A fitted model's guesses for real and hypothetical materials.

Formula	Symmetry	Case	Theory	Remark	Result
YPd3/c-BN (001) Schottky contact	-	-	ML-r2SCAN	-	specific interfacial energy 3.78 J m⁻²
HfTiFeBi	P21/m	-	ML-r2SCAN	-	E_form -0.15 eV atom⁻¹
Ba2CaBi2	Ibam	(110) slab	ML-r2SCAN	-	γ_surf 0.46 J m⁻²
Zn3Bi2WO8	P21	-	ML-r2SCAN	-	CBM effective mass 1.33 mₑ
L21 Rh2MnAl	-	-	ML-PBEsol	-	electron-phonon resistivity at 300 K 19.1 μΩ cm
SrMg2Bi2 (10-11) (P-3m1) with a RbCl (100) (Fm-3m) overlayer, lattice match 3	-	-	ML-r2SCAN+rVV10	this method failed a lab check	ideal work of separation (W_sep) 0.40 J m⁻²
B solute in Co at 600 K	-	-	ML-r2SCAN	-	GB segregation free energy -1.46 eV
Ca4SiN4	P21/c	interstitial N	ML-HSE06	further charges may be stable	trap level E_t − E_v (0/−) 1.66 eV
Ag2AsPPdO7	Pm	-	ML-r2SCAN	-	CBM effective mass 1.34 mₑ
TiO2 (100) (P42/mnm) with a BaAgSb (0001) (P63/mmc) overlayer	-	-	ML-r2SCAN+rVV10	this method failed a lab check	ideal work of separation (W_sep) 0.80 J m⁻²
a-As0.28Sb0.72	-	-	ML-r2SCAN+rVV10	a learned potential made the glass	Young's modulus E 31.0 GPa
SiGe (Ge content 90.625%)/SiGe (Ge content 75%) interface, pseudomorphic on Si0.5Ge0.5(001)	-	-	ML-HSE06 + spin-orbit coupling	this method failed a lab check	conduction band offset (Si0.25Ge0.75 relative to Si0.09375Ge0.90625) -0.06 eV
AgZn2InS4	I-42m	In-on-Zn antisite defect	ML-HSE06	further charges may be stable	trap level E_t − E_v (+/0) 2.17 eV
ordered Cs0.4K0.6TaSe2	P1	(100) slab	ML-r2SCAN	-	ionisation energy 2.31 eV
Na3Ca4Sc6Sn6Pd28	I4mm	(114) surface	ML-r2SCAN	-	γ_surf 1.08 J m⁻²
SrNiSi	C2/m	-	ML-r2SCAN	-	Drude plasma energy ħΩ_p 3.20 eV